Machine-learning estimates, not calculations

We ran estimated r2SCAN+rVV10 on trigonal Pd3P2S8 (0001) with a W (111) (Pm-3n) overlayer (remark: this method failed a lab check: work of separation) and found that its W_sep is 2.88 J/m2.
When rhombohedral RbNdO2 (10-14) with a cubic Au (110) overlayer is calculated with estimated r2SCAN+rVV10 (remark: this method failed a lab check: work of separation), the W_sep is 0.96 J/m2.
We ran estimated r2SCAN+rVV10 on cubic AlSb (111)B with a rhombohedral PtCoO2 (0001) overlayer (remark: this method failed a lab check: work of separation) and found that its W_sep is 4.63 J/m2.
When tetragonal Hf2Ge (211) with a hexagonal YGa2 (11-20) overlayer is calculated with estimated r2SCAN+rVV10, the W_sep is 2.81 J/m2.
When cubic BaSnO3 (100) with a monoclinic CoGe (001) overlayer is calculated with estimated r2SCAN+rVV10 (remark: this method failed a lab check: work of separation), the W_sep is 2 J/m2.
We ran estimated r2SCAN+rVV10 on cubic Ni (110) with a tetragonal Nb4N5 (100) overlayer and found that its W_sep is 2.9 J/m2.
When cubic FeNi3 (100) with a monoclinic TiO (001) overlayer is calculated with estimated r2SCAN+rVV10, the W_sep is 3.54 J/m2.
We ran estimated r2SCAN+rVV10 on hexagonal Co (10-10) with a cubic RuAl (110) overlayer and found that its W_sep is 4.22 J/m2.